According to ML-r2SCAN meta-GGA, a-Si0.92Al0.05Ta0.03O1.652N0.225 (remark: a learned potential made the glass) has an E_form of -2.65 eV per atom.

According to ML-r2SCAN meta-GGA, HfNi2Si2 on Si(110) has an interface energy of 1.26 J m⁻².